Estimated by a model fitted to DFT

δ-Ni2Si(100) on an orthorhombic Zr3AlN(001) substrate
functional: ML-estimated r2SCAN+rVV10
interfacial work of separation: 4 J m⁻²

hexagonal ZrNi3(10-10) on a bcc Ta(110) substrate
functional: ML-estimated r2SCAN+rVV10
interfacial work of separation: 4.9 J m⁻²

tetragonal Th2N2Te(101) on a rhombohedral NaYS2(0001) substrate
functional: ML-estimated r2SCAN+rVV10
interfacial work of separation: 1.3 J m⁻²

Fm-3m Cu(110) on I4/mcm Zr2Si(101)
functional: ML-estimated r2SCAN+rVV10
interfacial work of separation: 3.3 J m⁻²

orthorhombic BaPd(111) on a tetragonal Sn(100) substrate
functional: ML-estimated r2SCAN+rVV10
interfacial work of separation: 1.5 J m⁻²

trigonal BeF2(10-11) on an orthorhombic Ba2ZnAs2(010) substrate
functional: ML-estimated r2SCAN+rVV10
interfacial work of separation: 0.7 J m⁻²

P6/mmm LaZn5(0001) on Pm-3m Cu3Au(111)
functional: ML-estimated r2SCAN+rVV10
interfacial work of separation: 3 J m⁻²

ruthenium diboride-structured RuB2(210) covered by Tl(0001)
functional: ML-estimated r2SCAN+rVV10
remark: this method has passed no lab check, and failed one on pairs that react
interfacial work of separation: 1.6 J m⁻²

Ce(111) on ZrO2(110) (polar orthorhombic hafnia structure)
functional: ML-estimated r2SCAN+rVV10
remark: this method failed a lab check: a work of adhesion's change between two substrates
interfacial work of separation: 2.1 J m⁻²

bcc K(111) on an orthorhombic Fe3Al2Si4(010) substrate
functional: ML-estimated r2SCAN+rVV10
interfacial work of separation: 1.2 J m⁻²

C49-structured ZrSi2(001) covered by Mg(0001)
functional: ML-estimated r2SCAN+rVV10
remark: this method has passed no lab check, and failed one on pairs that react
interfacial work of separation: 1.9 J m⁻²

orthorhombic Cu3Ge(001) on a tetragonal TeO2(101) substrate
functional: ML-estimated r2SCAN+rVV10
remark: this method failed a lab check: work of separation
interfacial work of separation: 0.9 J m⁻²